# Estimates from a network trained on simulations for possibly hypothetical materials

| formula | symmetry | method | C33 [GPa] |
|---|---|---|---|
| Sc2Ta3Si3Ge | P-6m2 | ML-r²SCAN | 258 |
| ScRhCuAu | Pmmm | ML-r²SCAN | 228 |